Predictions of a model fitted to DFT for possibly hypothetical materials (not calculations):

ML-r2SCAN with HSE06 band edges run on hexagonal CuLa3GeS7 (space group P63, hexagonal), Hf atom occupying a La lattice site (Hf(La)), growth conditions most conducive to defect formation (remark: further charges may be stable) finished: defect formation energy with E_F halfway between the VBM and CBM = 1.2 eV
ML-r2SCAN+rVV10 with HSE06 band edges run on monoclinic AlBiS3 (space group P21/m, monoclinic), S on the Bi site (S(Bi)), growth conditions most conducive to defect formation (remark: further charges may be stable) finished: defect formation energy with E_F halfway between the VBM and CBM = 0.9 eV
ML-r2SCAN+rVV10 with HSE06 band edges run on triclinic Rb2Si6P11 (space group P1, triclinic), interstitial Rb (Rb(i)), growth conditions most conducive to defect formation (remark: further charges may be stable) finished: defect formation energy with E_F halfway between the VBM and CBM = 2.1 eV
an ML model of the study of a defect (r2SCAN, against HSE06's band edges) run on Ba2ZrO4 (space group I4/mmm), interstitial H (remark: further charges may be stable) finished: E_f(defect) at E_F = (E_V + E_C)/2 for the most favorable chemical potentials = 0.6 eV
an ML model of the study of a defect (r2SCAN+rVV10, against HSE06's band edges) run on trigonal BSe (space group P-3m1, trigonal), interstitial Ag (Ag(i)) (remark: further charges may be stable) finished: E_f(defect) at E_F = (E_V + E_C)/2 for the most favorable chemical potentials = 3.1 eV
an ML model of the study of a defect (r2SCAN, against HSE06's band edges) run on cubic Ga5La3O12 (space group Ia-3d, cubic), interstitial H (H(i)) (remark: further charges may be stable) finished: E_f(defect) at E_F = (E_V + E_C)/2 for the most favorable chemical potentials = 0.4 eV
an ML model of the study of a defect (r2SCAN+rVV10, against HSE06's band edges) run on monoclinic HgAg2GeTeSe3 (space group Cm, monoclinic), interstitial Br (Br(i)) (remark: further charges may be stable) finished: E_f(defect) at E_F = (E_V + E_C)/2 for the most favorable chemical potentials = 1.7 eV
ML-r2SCAN+rVV10 with HSE06 band edges run on tetragonal CdHg2MgTe4 (space group I-42m, tetragonal), Li atom occupying a Cd lattice site (Li(Cd)), growth conditions most conducive to defect formation (remark: further charges may be stable) finished: defect formation energy with E_F halfway between the VBM and CBM = 0.3 eV
ML-r2SCAN with HSE06 band edges run on NdOCl (space group P4/nmm), Zr on Nd's site, in the growth that favours it most (remark: further charges may be stable) finished: defect formation energy with E_F halfway between the VBM and CBM = -0.5 eV
ML-r2SCAN+rVV10 with HSE06 band edges run on CdAlSbTe (space group R3m), interstitial N, in the growth that favours it most (remark: further charges may be stable) finished: defect formation energy with E_F halfway between the VBM and CBM = 4.0 eV
ML-r2SCAN+rVV10 with HSE06 band edges run on MgTe2 (space group Pa-3), V on Te's site, in the growth that favours it most (remark: further charges may be stable) finished: defect formation energy with E_F halfway between the VBM and CBM = 3.0 eV
ML-r2SCAN with HSE06 band edges run on rhombohedral InSc3S6 (space group R3, rhombohedral), Al atom occupying a Sc lattice site (Al(Sc)), growth conditions most conducive to defect formation (remark: further charges may be stable) finished: defect formation energy with E_F halfway between the VBM and CBM = 0.3 eV